Estimated by a model fitted to DFT

Formula, Space group, System, Method, Remark, Result
h-BN, "P63/mmc, no. 194", zirconium–vacancy complex (Zr(B)–V(B)), surrogate HSE06, shallow levels aren't counted, donor ionization energy (0/+1) 4.28 eV
CaF2, Fm-3m, Nb on Ca's site next to Re on Ca's site, ML-HSE06, shallow levels aren't counted, E_CBM - E(+4/+5) 6.87 eV
m-HfO2, -, iron–tungsten complex (Fe(Hf)–W(Hf)), ML-HSE06, shallow levels aren't counted, E_CBM - E(+1/+2) 5.01 eV
α-quartz SiO2, P3221, vacancy of O next to interstitial K, ML-predicted HSE06, shallow levels aren't counted, E_CBM - E(+1/+3) 5.99 eV
4H-SiC, -, scandium–copper complex (Sc(Si)–Cu(i)), ML-predicted HSE06, shallow levels aren't counted, donor ionization energy (0/+1) 2.95 eV
ZnO, -, sulfur–fluorine complex (S(O)–F(i)), estimated HSE06, shallow levels aren't counted, E_CBM - E(−1/+1) 1.35 eV
beta-Si3N4, P63/m, Ca on Si's site next to Ge on Si's site, ML-HSE06, shallow levels aren't counted, E_CBM - E(−2/−1) 3.88 eV
InGaZnO4, "P2/m, no. 10", "potassium–magnesium complex (K(In)–Mg(Ga)), long-range-ordered alloy", ML-estimated HSE06, shallow levels aren't counted, E_CBM - E(−1/0) 2.2 eV
theta-Al2O3, -, germanium–carbon complex (Ge(Al)–C(i)), ML-HSE06, shallow levels aren't counted, E_CBM - E(−1/0) 2.13 eV
GaP, -, indium–vacancy complex (In(Ga)–V(Ga)), estimated HSE06, shallow levels aren't counted, E_CBM - E(−3/−2) 1.07 eV
MgO, Fm-3m, As on Mg's site next to a vacancy of Mg, estimated HSE06, shallow levels aren't counted, E_CBM - E(+1/+2) 6.35 eV
CuAu-I ordered InGaAs2, -, "magnesium–nickel complex (Mg(Ga)–Ni(In)), long-range-ordered alloy", estimated HSE06, shallow levels aren't counted, E_CBM - E(−1/0) 0.54 eV
sinoite (Si2N2O), -, beryllium–nitrogen complex (Be(Si)–N(O)), surrogate HSE06, shallow levels aren't counted, E_CBM - E(−1/0) 4.99 eV
argutite (GeO2), -, nickel–iron complex (Ni(Ge)–Fe(i)), estimated HSE06, shallow levels aren't counted, donor ionization energy (0/+1) 2.18 eV
rhombohedral LaAlO3, -, beryllium–silicon complex (Be(La)–Si(Al)), ML-HSE06, shallow levels aren't counted, E_CBM - E(+1/+2) 4.88 eV
zinc-blende CdTe, F-43m, Ga on Te's site next to interstitial Mn, ML-HSE06, shallow levels aren't counted, E_CBM - E(+1/+2) 1.32 eV
ZnTe, F-43m, Mo on Zn's site next to interstitial H, ML-HSE06, shallow levels aren't counted, E_CBM - E(+1/+2) 2.13 eV
β-Ga2O3, -, tellurium–yttrium complex (Te(O)–Y(Ga)), surrogate HSE06, shallow levels aren't counted, E_CBM - E(+2/+4) 3.27 eV
bixbyite In2O3, Ia-3, Cd on In's site next to Te on O's site, surrogate HSE06, shallow levels aren't counted, E_CBM - E(−1/+1) 0.73 eV
bixbyite Y2O3, -, carbon–nitrogen complex (C(O)–N(O)), ML-predicted HSE06, shallow levels aren't counted, donor ionization energy (0/+1) 1.87 eV
AlN, -, boron–potassium complex (B(Al)–K(Al)), surrogate HSE06, shallow levels aren't counted, E_CBM - E(+1/+2) 5.28 eV
GaN, -, potassium–fluorine complex (K(Ga)–F(i)), ML-estimated HSE06, shallow levels aren't counted, E_CBM - E(−1/0) 2.37 eV
Si, -, germanium–manganese complex (Ge(Si)–Mn(i)), surrogate HSE06, shallow levels aren't counted, E_CBM - E(+1/+2) 0.8 eV
tungstenite (WS2), "P63/mmc, no. 194", silver–carbon complex (Ag(W)–C(S)), ML-predicted HSE06, shallow levels aren't counted, E_CBM - E(−2/−1) 0.47 eV